Estimates, from a fitted model

For each compound: ML-estimated band gap [electron-volts]; ML-estimated bulk modulus K [GPa]; ML-estimated Debye temperature [K]; ML-estimated formation enthalpy [eV/at.]; ML-estimated melting point [K]
SeSr2O5 = 4.23 69 345 -2.32 1551
SnTl$_2$PbS$_4$ (tin thallium lead sulfide) = 1.65 25 149 -0.46 907
Rb$_3$NaMo$_2$Se$_8$ (P$\bar{3}$m1) = 1.73 15 141 -0.88 890
Ge$_{0.1}$Te$_{0.2}$Pb$_{0.9}$S$_{0.8}$ = 0.63 43 180 -0.45 1068
GdLi$_3$Br$_{0.1}$I$_{1.9}$O$_8$ = 4.10 55 320 -1.72 1043
Zn$_{1.92}$Mg$_{0.08}$GeS$_4$ = 3.11 53 317 -0.81 1309
Na$_4$P$_2$S$_{12}$Tm$_3$V = 1.89 40 259 -1.46 1186
KGaS4 = 2.86 22 235 -0.85 807
Lu$_{0.7}$Yb$_{0.3}$VO$_4$ (lutetium ytterbium vanadium oxide) = 3.61 150 413 -3.16 2059
GaTePS$_3$ = 2.54 26 224 -0.48 926
CsYS2 = 3.89 46 268 -2.17 1880
Cs$_2$CeP$_2$S$_7$ = 2.47 20 182 -1.30 1117
BaNdCu$_{0.97}$K$_{0.03}$S$_3$ = 2.25 56 267 -1.94 1561
Hg0.92Be0.08Te = 0.22 44 139 -0.17 878
AgCdPS$_4$ = 2.71 39 228 -0.47 998
FeH$_6$SeCl$_3$O$_2$ = 2.97 20 258 -0.91 469
CoSeF9 = 3.56 15 208 -1.75 339
Ge$_2$Te$_3$ = 1.02 24 149 -0.12 686
Cs$_3$Bi$_{1.9}$Sb$_{0.1}$Br$_9$ = 2.58 13 122 -1.36 955
BaCaBiF = 0.97 37 205 -2.23 1451
Be2H3Br = 5.70 16 338 -0.35 623
Ge0.97Mn0.03O = 2.13 45 347 -1.37 1005
Bi$_2$Ba$_3$SeO$_9$ = 2.58 76 270 -2.04 1401
SrAs$_2$H$_4$O$_4$ = 4.20 28 278 -1.30 684
Sb$_7$Ag$_3$O$_{19}$ = 2.39 140 383 -1.34 1415
GdGa$_2$LuO$_6$ (gadolinium gallium lutetium oxide) = 4.83 160 440 -3.07 2093
Sm0.3Nd2.7Si2S8Br = 2.92 53 275 -1.74 1470
CsLaSe$_2$ (cesium lanthanum selenide) = 3.20 34 188 -2.03 1608
Fe$_3$YbAs$_2$H$_6$S$_{14}$ = 1.60 24 245 -0.46 770
Sr$_2$Ni$_{0.74}$Zn$_{0.26}$TeS$_6$ = 1.60 43 264 -1.11 1071
AgCs$_2$Ge$_3$S$_8$ = 2.68 19 185 -0.75 884
Cu$_6$PO$_5$Cl = 2.59 90 275 -1.08 1163